Machine-learning estimates, not calculations

Q: What does surrogate HSE06 give for a defect pair of a substitutional Fe impurity at the Hf site and a substitutional Ca impurity at the Hf site in baddeleyite-type HfO2 (remark: shallow levels aren't counted)?
A: The (0/+1) CTL above the VBM is 0.54 eV.